Estimated by a model fitted to DFT

Compound & Theory & Remark & Work of separation [J/m²] \\
\hline
Cu6Sn5(110) (C2/c)/MoSe2(0001) (P63/mmc) stack & surrogate r2SCAN+rVV10 & this method failed a lab check: work of separation & 0.6 \\
I4/mmm In(101) on Pca21 HfO2(100) & surrogate r2SCAN+rVV10 & this method failed a lab check: work of separation & 0.5 \\